Ba-Cu compound BaCu (Pm-3m); ML-r²SCAN; −ε1/ε2 at 633 nm 0.00